Estimates, from a fitted model

Columns: ML-estimated θ_D [kelvin]; ML-estimated mean atomic volume [Å³]; ML-estimated Young's modulus [GPa]; ML-estimated highest optical phonon frequency [THz]
NdMgPO 420 18.32 143 13.4
LaGa$_{12}$Fe$_{4}$ 350 16.10 154 8.74
La4MgFe 170 30.4 41.4 5.94
F$_{3}$Zn 350 12.13 62 16.3
Dy$_{3}$GaFeO$_{7}$ 410 12.71 160 21.3
ZrGe3 410 17.95 184 7.55
TbRh4P12 500 15.51 229 14.4
Hf$_{0.1}$Ta$_{0.9}$ 250 18.56 176 5.41